At the ML-r²SCAN level, Na3CuMgMo3O12 (Ia-3) shows a rigidity modulus of 27.4 GPa.